Output of a DFT surrogate for materials that may not exist (not simulated directly):

We ran ML-r2SCAN on a (100) slab of Rb<sub>3</sub>B(PO<sub>4</sub>)<sub>2</sub> [P2<sub>1</sub>] (from the bulk band edges) and found that its ionisation energy is 5.33 eV.
When the (001) surface of Y3NTe2 [I4/mmm] is calculated with ML-r2SCAN+rVV10, the work function φ is 3.11 eV.
When the (10-10) surface of La6MnBi2 [P-62m] is calculated with ML-RPBE, the DFT (RPBE) adsorption energy for Cl* is -2.90 eV.
When Sr2LaV2CuO10 [P-1] is calculated with ML-r2SCAN, the m<sub>h</sub>* is 4.8 m0.
When YScS3 [Pnma] is calculated with ML-HSE06, on the structure from r2SCAN+rVV10, the high-frequency dielectric constant (HSE06) is 6.69.
We ran ML-r2SCAN on a crystalline Nb<sub>3</sub>Mo gate on alumina, interfacial oxygen 2 nm⁻² (remark: a learned potential made the glass; this method failed a lab check) and found that its EWF is 4.03 eV.
We ran ML-r2SCAN+rVV10 on the AsSO<sub>4</sub>(OH) homobilayer (remark: this method failed a lab check) and found that its separation work is 0.263 J m⁻².
When the (111) surface of Y6Al2O [Fm-3m] is calculated with ML-r2SCAN, the work function φ is 3.51 eV.
We ran ML-r2SCAN on a Be<sub>3</sub>Pt gate on alumina (remark: a learned potential made the glass) and found that its rigid work of separation is 2.92 J m⁻².
We ran ML-r2SCAN on amorphous SiO<sub>2</sub>/HfO<sub>2</sub> with a mixed-oxide dipole layer (75% Na, 25% Al) (remark: a learned potential made the glass; this method failed a lab check; the HfO2 is largely crystalline) and found that its threshold-voltage change (ΔV<sub>TH</sub>) is -1.206 V.
We ran ML-r2SCAN+rVV10 on a (210) slab of KWO<sub>3</sub> [Pm-3m] and found that its surface energy σ is 1.51 J m⁻².
When RbGa2Cl7 [Pna21] is calculated with ML-r2SCAN+rVV10 (remark: without LO-TO splitting), the ω<sub>max</sub>(Γ) is 409 cm-1.